1. orthorhombic Hf2NiSi2 (Immm): ML-r²SCAN G 108 GPa
2. monoclinic Cu3ZnBeS5 (Cm): ML-r²SCAN+U G 27.2 GPa